Estimates for ideal, clean interfaces

Compound & Theory & Remark & Work of separation [J/m²] \\
\hline
monoclinic CuAl(11$\bar{2}$) on top of Mn5Si3-type Y$_5$Si$_3$(10$\bar{1}$0) & ML-estimated r²SCAN+rVV10 & - & 2.93 \\
L21 Co$_2$FeAl(111) on top of rhombohedral RbLuO$_2$(0001) & ML-estimated r²SCAN+rVV10 & this method failed a lab check: work of separation & 0.44 \\
Fm-3m LaMg3(100) on Cmcm Gd3NbO7(010) & ML-estimated r²SCAN+rVV10 & this method failed a lab check: work of separation & 1.46 \\
rhombohedral RbErS$_2$(0001) on top of trigonal MgBe$_2$N$_2$(0001) & ML-estimated r²SCAN+rVV10 & - & 0.19 \\
hexagonal SrAg$_5$(10$\bar{1}$0) on top of orthorhombic ScGe(111) & ML-estimated r²SCAN+rVV10 & - & 1.53 \\
trigonal MgI$_2$(01$\bar{1}$1) on top of cubic GaAs(110) & ML-estimated r²SCAN+rVV10 & - & 0.33 \\
cubic RhSi(100) on top of tetragonal TeO$_2$(101) & ML-estimated r²SCAN+rVV10 & this method failed a lab check: work of separation & 1.25 \\
rutile RuO$_2$(110) on top of hexagonal C(0001) & ML-estimated r²SCAN+rVV10 & - & 0.41 \\